All values below are estimates from a machine-learned model of what the named method would give, not calculations or measurements. Some random noise has been added.

For the nearest-neighbour pair of Re at a site normally held by Si and the Al-on-Si substitution in SiGe, the pairing energy (isolated neutral defects minus neutral pair, positive if bound) at the ML-estimated HSE06 level of theory is 0.32 eV.
The ML-estimated HSE06 full dissociation energy (cost of separating the cluster into a vacancy and individual dopants, all neutral) for the S3GaV complex in germanium is about 6.92 eV.
Our ML-estimated HSE06 estimate of the attachment energy (one extra neutral interstitial joining a neutral cluster, positive if bound) for the defect in Ge made by adding interstitial Li to the vacancy-centred Sn3V cluster is 1.0 eV.
We report the ML-estimated HSE06 neutral-pair binding energy for Ba substituting for Ge and an interstitial Au atom on neighbouring sites in germanium as 1.9 eV.
For a vacancy whose nearest neighbours include two N and one Sb in germanium, we find the ML-estimated HSE06 total complex binding energy (summed formation energies of the neutral constituents minus that of the neutral cluster) to be 4.8 eV.
In the case of interstitial Mo attached to a single Ge2V defect in silicon (remark: all defects neutral), the incremental interstitial binding energy from ML-estimated HSE06 is 3.37 eV.
ML-estimated HSE06 | a single Br atom replacing Si with the C_Si substitutional defect as its nearest neighbour in SiGe, ordered as zinc blende (the real alloy is random) | binding energy (energy released when two neutral defects form a neutral pair) | 0.58 eV
